Estimates, from a fitted model

# ML-estimated atomic volume [Å³]; ML-estimated enthalpy of formation ΔH_f [eV per atom]
U2LuKO8 (C2/c, No. 15) = 14.6 -3.32
UCu5Zr2 = 16.2 -0.14
Ta4.96U0.04Ga3 = 16.7 -0.29
UCsO4 = 18.9 -2.97
TiUN = 14.9 -1.16
NpLiH2S4 = 19.2 -1.01
Cd2U3Cs2O12 = 17.1 -2.74
Th2O3 = 15.9 -3.73